Q: What does ML-DFT-HSE06 give for NaLiLaLuO4 (P-1)?
A: The electronic dielectric constant is 3.47.

Q: What does ML-DFT-HSE06 give for AgInP2Se6 (C2)?
A: The electronic dielectric constant is 7.48.

Q: What does ML-r²SCAN and r²SCAN+rVV10 give for La2WO4(TeO3)2 (C2/c)?
A: The electronic dielectric constant is 4.25.

Q: What does ML-DFT-HSE06 give for Cs3SrCa2F9 (P-3m1)?
A: The electronic dielectric constant is 2.17.

Q: What does ML-DFT-HSE06 give for Pb2US4Br (C2/m)?
A: The electronic dielectric constant is 7.52.

Task: estimate the ML-DFT-r2SCAN result for K2Ca2Be3F12 (P213).
Answer: electronic dielectric permittivity ε_el (r2SCAN meta-GGA) 1.91

Q: What does ML-DFT-r2SCAN give for InAl11O17 (P63/mmc)?
A: The electronic dielectric constant is 3.15.

Q: What does ML-r²SCAN+rVV10 and PBEsol+U give for Mg6ZnBi3Se6Br11 (P-1)?
A: The electronic dielectric constant is 5.81.

Task: estimate the ML-r²SCAN+rVV10 and PBEsol+U result for RbLiHfSe3 (Cmcm).
Answer: electronic dielectric constant 6.92

Q: What does ML-DFT-r2SCAN give for Rb10LaAs14O2S2I2 (P1)?
A: The electronic dielectric permittivity ε_el (r2SCAN meta-GGA) is 4.06.

Q: What does ML-DFT-HSE06 give for CsRb3Si2O4F4 (C2/c)?
A: The electronic dielectric constant is 2.18.

Task: estimate the ML-r²SCAN and r²SCAN+rVV10 result for Fr9YSc2S9 (I-4).
Answer: electronic dielectric constant 3.69

Q: What does ML-r²SCAN and r²SCAN+rVV10 give for AgZn2AlSe4 (I-42m)?
A: The electronic dielectric constant is 6.35.

Q: What does ML-DFT-HSE06 give for CaAlSbS (P-1)?
A: The electronic dielectric constant is 7.30.

Q: What does ML-r²SCANh give for AgBe4VO7 (P63mc)?
A: The electronic dielectric constant is 4.82.

Task: estimate the ML-DFT-HSE06 result for KCu3S2 (Imm2).
Answer: electronic dielectric constant 5.62

Q: What does ML-DFT-r2SCAN give for CaBeFe2Hg5O8F4 (P1)?
A: The electronic dielectric constant is 4.80.

Q: What does ML-r²SCANh give for RbPO2NH (R-3)?
A: The electronic dielectric constant is 2.41.

Task: estimate the ML-DFT-r2SCAN result for NaClO3 (R3m).
Answer: electronic dielectric constant 2.35

Task: estimate the ML-DFT-r2SCAN result for K3Ce2PuV3O15 (C2/c).
Answer: electronic dielectric constant 4.06

Q: What does ML-HSE06, on the structure from r²SCAN+U give for Ba2Nd2Fe4O11 (Cmmm)?
A: The electronic dielectric constant is 5.08.

Q: What does ML-r²SCAN+U give for FeSb2O3Br2 (P-1)?
A: The electronic dielectric constant is 4.65.

Q: What does ML-DFT-HSE06 give for AgIn5Se4S4 (P-42m)?
A: The electronic dielectric constant is 6.09.

Q: What does ML-r²SCAN+U and HSE06 give for NiW2O7 (Pnna)?
A: The electronic dielectric constant is 4.88.

Task: estimate the ML-DFT-HSE06 result for Er2Pb2O7 (Fd-3m).
Answer: electronic dielectric constant 4.65

Q: What does ML-DFT-HSE06 give for CsNaTiF6 (P-3m1)?
A: The electronic dielectric constant is 2.02.

Q: What does ML-DFT-HSE06 give for YBi(BO3)2 (R-3)?
A: The electronic dielectric constant is 3.71.

Task: estimate the ML-r²SCAN0 result for Ca6LaAl(BO3)6 (R-3).
Answer: electronic dielectric constant 2.86

Q: What does ML-DFT-r2SCAN give for Na3(OH)Te (R3m)?
A: The electronic dielectric constant is 3.45.

Q: What does ML-DFT-r2SCAN give for Tl2Al4Te9 (R-3)?
A: The electronic dielectric constant is 9.8.

Task: estimate the ML-r²SCANh result for Ba3Al2As4 (C2/c).
Answer: electronic dielectric constant 7.88

Q: What does ML-r²SCAN0 give for CdIn2TiO6 (R3)?
A: The electronic dielectric constant is 4.26.